Task: estimate the ML-DFT-r2SCAN result for Pt as a dilute alloying solute in cubic Li (No. 225).
Answer: enthalpy of dissolution of the solute from its elemental form -2.0 eV

Task: estimate the ML-DFT-HSE06 result for triclinic C10H7Cl2NO (No. 2).
Answer: electronic part of the relative permittivity (ε_el) 3.0

Task: estimate the ML-r2SCAN+rVV10 with HSE06 band edges result for Fm-3m YSe(100) on Fd-3m La2Zr2O7(110) (remark: this method failed a lab check).
Answer: n-type Schottky barrier 0.9 eV

Q: What does ML-DFT-HSE06 give for monoclinic (NH4)2CaF4 (No. 14)?
A: The predicted energy gap is 8.7 eV.

Q: What does ML-r2SCAN+rVV10 give for cubic ScF3(100) grown on cubic PdAs2(100) (remark: this method failed a lab check)?
A: The work of separation (WoS) is 0.4 J m-2.

Q: What does an ML model of a dielectric-dependent hybrid with spin–orbit coupling give for β-Al0.5In0.25Ga1.25O3/β-Al1.5In0.25Ga0.25O3 on β-Al1.5In0.5O3(−201) (remark: this method failed a lab check)?
A: The valence-band offset (β-Al0.5In0.25Ga1.25O3 minus β-Al1.5In0.25Ga0.25O3) is 0.4 eV.

Task: estimate the ML-r2SCAN+rVV10 with HSE06 band edges result for the Co(0001)–polar orthorhombic hafnia-type HfO2(110) interface.
Answer: n-type Schottky barrier 2.8 eV

Q: What does ML-r2SCAN+rVV10 give for hexagonal Na3TeS2F15 (No. 176)?
A: The hole effective mass is 17 m_e.